# Estimates from a network trained on simulations for real and hypothetical materials

We ran ML-r2SCAN on Zr2B [C2/m, No. 12] and found that its plasmonic quality factor −ε1/ε2 at 633 nm is 0.10. When (SiO2)0.58(MgO)0.42 glass is calculated with ML-r2SCAN+rVV10 (remark: a learned potential made the glass), the average bond distance is 1.808 Å. When Ba4PtO6 [R-3c, No. 167] is calculated with ML-r2SCAN, the gravimetric heat capacity at constant volume (298 K) is 0.283 J/(g K). When Te5Mo2P4Pd2Au7 [P4mm, No. 99] is calculated with ML-r2SCAN+rVV10, the interband imaginary permittivity ε″ at 2 eV is 16.8. We ran ML-r2SCAN on Ac4Mn4AlGa3Te4S12 [P-1, No. 2] (absolute temperature 300 K) and found that its four-phonon percentage of the total scattering rate of heat-carrying phonons is 10.2. We ran ML-r2SCAN on Rb4CdV5O15Cl [P4] and found that its predicted smallest same-k valence-to-conduction gap with SOC is 2.54 eV. When C14H6CoKAs2O8 [I41/a] is calculated with ML-r2SCAN+rVV10 shifted to the HSE06 gap, the refractive index n (λ → ∞) is 1.75. We ran ML-r2SCAN on ScPtAuAl [F-43m, No. 216] and found that its wavelength at the reflectance minimum is 450 nm. We ran ML-r2SCAN on Sc2Mn15Co4Rh3 [P4/nmm] and found that its single-crystal elastic constant C44 is 80.6 GPa. When MgTi2Ni2 [P4/mbm, No. 127] is calculated with ML-r2SCAN, the modulus of hydrostatic compression is 134 GPa. When Y8Si3PSe3 [R-3m, No. 166] is calculated with ML-r2SCAN+rVV10, the DOS at EF with SOC is 0.309 per eV per atom. When SrNiSe2 [P4/nmm, No. 129] is calculated with ML-r2SCAN (remark: probably metallic, and in good metals electrons carry most of the heat), the κ_min is 0.560 W m⁻¹ K⁻¹.